Estimates, from a fitted model

ML-estimated formation energy [eV per atom]:
ZrGe (zirconium monogermanide) = -0.9
CuGa3 = -0.09
C1 Nd4 O4 = -2.9
Cd3 Cu2 F15 K5 = -2.6
Na₃H₁₀C₈Br₃O₉ = -0.8
Br1 P2 = -0.26
Gd2Ir4O11 = -1.7
Si2O3C2Cl5 = -1.4
AgO2 = 0.08
Gd5 Hf2 O10 Sb1 = -3.5
Na2Ga = -0.06
Ce1 P5 = -0.68
Br12 Sr1 = -0.61
K3 N1 O3 W1 = -1.8
O2 Sm1 = -3.3
Cl3In = -1.4
Fe10 Ge5 Nd9 = -0.44
Pd2 Sb1 Ti1 = -0.68
As1 Cu7 S6 = -0.23
Cd2 S3 = -0.56
Cu3 Fe1 O1 = -0.37
Cd17 Nd2 = -0.20
Ni3 Te1 = -0.17
Rb₂W₀.₇Mo₀.₃Cl₆ = -1.7